Machine-learning estimates, not calculations

Q: What does ML-predicted HSE06 give for strontium in place of one magnesium atom paired with a zirconium atom occupying a magnesium site in MgO (Fm-3m) (remark: shallow levels aren't counted)?
A: The transition level for 0/-1 relative to the VBM is 6.5 eV.